# Values estimated by a neural network for possibly hypothetical materials

VH<sub>2</sub>/AlGaN<sub>2</sub>(10-10) metal-semiconductor junction by ML-r2SCAN with HSE06 band edges (remark: this method failed a lab check) -> electron barrier height 1.6 eV
Nb<sub>3</sub>Ga/c-BN(001) metal-semiconductor junction by ML-r2SCAN with HSE06 band edges (remark: this method failed a lab check) -> electron barrier height 3.4 eV
Ta<sub>2</sub>B/ZnO(0001) metal-semiconductor junction by ML-r2SCAN with HSE06 band edges (remark: this method failed a lab check) -> electron barrier height -0.7 eV
WSi<sub>2</sub>/O-terminated diamond(001) metal-semiconductor junction by ML-r2SCAN with HSE06 band edges (remark: this method failed a lab check) -> electron barrier height 3.2 eV
ScPd3 on BP(001) by ML-r2SCAN with HSE06 band edges (remark: this method failed a lab check) -> electron barrier height 1.1 eV
Pd2As on AlGaN2(0001) by ML-r2SCAN with HSE06 band edges (remark: this method failed a lab check) -> electron barrier height 1.8 eV
VNi<sub>2</sub>/c-BN(001) metal-semiconductor junction by ML-r2SCAN with HSE06 band edges (remark: this method failed a lab check) -> electron barrier height 3.3 eV
CaSi/ZnO(0001) metal-semiconductor junction by ML-r2SCAN with HSE06 band edges (remark: this method failed a lab check) -> electron barrier height -0.8 eV
ZrZn<sub>2</sub>/diamond(001) metal-semiconductor junction by ML-r2SCAN with HSE06 band edges (remark: this method failed a lab check) -> electron barrier height 4.0 eV
AuSn/ZnS(001) metal-semiconductor junction by ML-r2SCAN with HSE06 band edges (remark: this method failed a lab check) -> electron barrier height 1.5 eV
CuZn/Si(111) metal-semiconductor junction, with Se segregation by ML-r2SCAN with HSE06 band edges (remark: this method failed a lab check) -> electron barrier height 0.5 eV
WRh<sub>3</sub>/6H-SiC(000-1) metal-semiconductor junction by ML-r2SCAN with HSE06 band edges (remark: this method failed a lab check) -> electron barrier height 1.0 eV
PtCoO<sub>2</sub>/InAs(001) metal-semiconductor junction by ML-r2SCAN with HSE06 band edges (remark: this method failed a lab check) -> electron barrier height -0.4 eV
TaPd3 on AlGaAs2(110) by ML-r2SCAN with HSE06 band edges (remark: this method failed a lab check) -> electron barrier height 0.9 eV
YRh<sub>2</sub>/diamond(110) metal-semiconductor junction by ML-r2SCAN with HSE06 band edges (remark: this method failed a lab check) -> electron barrier height 4.1 eV
MgY on AlGaN2(000-1) by ML-r2SCAN with HSE06 band edges (remark: this method failed a lab check) -> electron barrier height 1.6 eV